Rough figures, taken from calculations and perturbed at random

Formula  Space group  System  Functional  Remark  Result
monoclinic HfO₂  P2₁/c  hafnium-site scandium neighboring hydrogen at an interstitial site (Sc_Hf–Hᵢ)  approximate HSE06 hybrid DFT  the host may rearrange around Sc_Hf(+1)  binding energy (positive if they attract) (Fermi level at the host's own trapped hole's level) 0.22 eV
wurtzite GaN  P63mc  Zn on Ga's site next to interstitial F  approximate HSE06 hybrid DFT  Zn_Ga–F_i can rearrange into a lower defect; F_i can rearrange into a lower defect  binding energy (positive if they attract) (Zn_Ga(-1) + F_i(-1) → Zn_Ga–F_i(-2)) -0.35 eV